(100) Mg₄B₆O₁₂Te surface [I4̄3m, #217], from the bulk band edges by ML-r²SCAN → valence band maximum below the vacuum level 7.3 eV
(110) NiLa₄TlO₈ surface [Cmmm, #65], from the bulk band edges by ML-r2SCAN+U → valence band maximum below the vacuum level 3.6 eV
(001) ordered Ge₀.₅Sn₀.₅F₂ surface [P1̄, #2], from the bulk band edges by ML-r²SCAN → valence band maximum below the vacuum level 6.1 eV
(0001) La₉Si₆O₂₆ surface [P3, #143], from the bulk band edges by ML-HSE06 → valence band maximum below the vacuum level 5.8 eV